{"formula": "rhombohedral ScFe6In4 intermetallic", "sg": "R-3m", "case": "Fe and In on each other's sites, charge: 0", "xc": "ML-r²SCAN", "swap energy ΔE_swap for two nearby atoms [eV]": 1.12}
{"formula": "monoclinic Fe8Ni2Zn intermetallic", "sg": "C2/m", "case": "(50-1) surface plane", "xc": "ML-r²SCAN", "surface energy σ [J m-2]": 2.30}
{"formula": "monoclinic ordered Ba0.5Ca0.5In2PbO6", "sg": "C2", "case": "(021) surface plane", "xc": "ML-r²SCAN", "surface energy σ [J m-2]": 1.01}
{"formula": "PbTiO3/La0.5Y0.5Al0.25Sc0.75O3, strained to AgSbO3 (001)", "xc": "an ML model of a dielectric-dependent hybrid with spin–orbit coupling", "remark": "this method failed a lab check", "valence band offset (PbTiO3 relative to La0.5Y0.5Al0.25Sc0.75O3) [eV]": 1.15}
{"formula": "orthorhombic Bi2GeO5", "sg": "Pnnm", "case": "(110) surface plane", "xc": "ML-r²SCAN", "ΔE_COOH* (r2SCAN) [eV]": 0.22}
{"formula": "Al2O3 covered by CrMn, interfacial oxygen 4.5 nm⁻²", "xc": "ML-r²SCAN", "remark": "a learned potential made the glass", "work of adhesion Wad for rigid separation [J m-2]": 2.12}
{"formula": "Sc3AuO", "sg": "I4/mcm", "case": "(301) surface", "xc": "ML-r²SCAN", "surface energy σ [J m-2]": 1.69}
{"formula": "tetragonal LiCuO2 (lithium copper oxide)", "sg": "I4/m", "case": "V_Li defect, in the growth that favours it most", "xc": "ML-r2SCAN with HSE06 band edges", "remark": "further charges may be stable", "formation energy (EF = Eg/2) [eV]": 1.70}